Surrogate-model predictions

Compound, Space group, Case, Theory, Result
C, "Fd-3m, no. 227", "interstitial Fe diffusion, diamond-cubic, neutral charge state", estimated DFT-HSE06, migration barrier 1.83 eV
monoclinic Ga2O3, -, interstitial F neighboring Mn on the Ga site (F_i–Mn_Ga), surrogate DFT-HSE06, E_b for Mn_Ga^+1 + F_i^0 ⇌ (Mn_Ga-F_i)^+1 (isolated defects minus complex) 0.57 eV